Estimates, from a fitted model

# ML-estimated minimum direct gap [eV]; ML-estimated atomic volume [Å³]; ML-estimated E_g [eV]
Hg3Te2F2 is 2.49 23 2.2
La0.92Bi1.08Se3 is 0.91 28 0.42
Ba3Mn2CdAs4 is 0.99 28 0.76
CaSeO3 is 5.49 14.2 4.9
ClLu0.1Sn0.9 is 2.22 29 1.7
Ca2ScRuO6 is 1.85 11.9 1.4
V1.5As0.5O5 (Pmmn, no. 59) is 2.80 12.5 2.4
Ca2WCo4O11 is 2.15 10.8 1.4
GdZn2O4 is 3.85 12.8 3.6
DyBi2ClS4 is 2.04 24 1.4
BaTiH6O6 is 5.02 10.0 4.2
Y2Se3 (R-3) is 2.35 28 2.3
SnS0.32Se0.68 is 1.08 26 0.9
KTbSe2 is 3.64 29 3.0
Ge0.91Sn0.09 is 0.54 24 0.49